Compound	Method	Remark	Ideal work of separation [J m⁻²]
interface between Rh(001) and Sn-terminated Zr$_{2}$SnC(0001)	ML-r²SCAN+rVV10	this method failed a lab check	4.3
interface between In(101) and B-terminated Mo$_{2}$B(001)	ML-r²SCAN+rVV10	this method failed a lab check	2.0
interface between CuAu(101) and Li$_{2}$CO$_{3}$(001)	ML-r²SCAN+rVV10	this method failed a lab check	0.4
interface between Rh(001) and TaN-terminated ε-TaN-structured TaN(11−21)	ML-r²SCAN+rVV10	this method failed a lab check	4.2
W(110) on IrO2(110) (rutile structure)	ML-r²SCAN+rVV10	this method failed a lab check	4.1
NiAl(110) on Sr-ended SrHfO3(010) (orthorhombic perovskite structure)	ML-r²SCAN+rVV10	this method failed a lab check	1.1
interface between Na(110) and W$_{2}$C(101)	ML-r²SCAN+rVV10	this method failed a lab check	1.5
interface between In(101) and B-terminated AlB$_{2}$(0001)	ML-r²SCAN+rVV10	this method failed a lab check	1.5
interface between W(110) and VB(111)	ML-r²SCAN+rVV10	this method failed a lab check	5.7
interface between Ru(0001) and MgF$_{2}$(101)	ML-r²SCAN+rVV10	this method failed a lab check	0.7
interface between K(110) and Ni$_{2}$Si(101)	ML-r²SCAN+rVV10	this method failed a lab check	1.3
interface between Sn(100) and β-silicon nitride-structured Si$_{3}$N$_{4}$(10−10)	ML-r²SCAN+rVV10	this method failed a lab check	1.4
interface between CuAu(101) and Li$_{2}$O(110)	ML-r²SCAN+rVV10	this method failed a lab check	1.0
interface between Bi(0001) and RuSi(110)	ML-r²SCAN+rVV10	this method failed a lab check	1.0
TiAl(101) on AlN(11−20) (wurtzite structure)	ML-r²SCAN+rVV10	this method failed a lab check	2.3
interface between Cu(001) and CaF$_{2}$(110)	ML-r²SCAN+rVV10	this method failed a lab check	0.5